Machine-learning estimates, not calculations

4H-SiC, Br_Si substitution next to interstitial Cl by surrogate HSE06 (remark: shallow levels aren't counted) → transition level above valence band (+4/+2) 0.07 eV